# ML estimates for materials that may not exist (not calculations)

non-crystalline Pb10Sb5Te70Se15
functional: ML-r2SCAN+rVV10
remark: a learned potential made the glass
formation energy: 0.02 eV/atom

CaCu4O5 (space group Pmmn), (001) surface plane, from the bulk band edges
functional: ML-r2SCAN+U
ionization potential: 2.59 eV